Task: estimate the ML-r2SCAN result for tetragonal GaMg2Sc [P4/mmm, tetragonal].
Answer: shear sound velocity 3.19 km/s

Q: What does ML-r2SCAN give for hexagonal Ba3RhCo2Hf3 [P-62m, hexagonal]?
A: The shear sound velocity is 1.46 km/s.

Q: What does ML-r2SCAN give for rhombohedral RhBiSr3O6 [R-3c, rhombohedral]?
A: The shear sound velocity is 2.86 km/s.

Q: What does ML-r2SCAN give for tetragonal VSi2BMo4Au3 [I4/mmm, tetragonal]?
A: The shear sound velocity is 2.57 km/s.

Task: estimate the ML-r2SCAN result for monoclinic Bi2SnTi8 [C2/m, monoclinic].
Answer: shear sound velocity 2.64 km/s

Task: estimate the ML-r2SCAN result for Cu4RhAl5 [P4/mmm].
Answer: shear sound velocity 3.13 km/s

Task: estimate the ML-r2SCAN+rVV10 result for triclinic CrEr6Br10 [P-1, triclinic].
Answer: shear sound velocity 1.57 km/s

Q: What does ML-r2SCAN give for Ba2SrIn2N4 [Pbam]?
A: The shear sound velocity is 2.44 km/s.